Surrogate-model predictions

1. CaSe (100) grown on Ge (111): ML-predicted r2SCAN+rVV10 ideal work of separation 0.7 J/m^2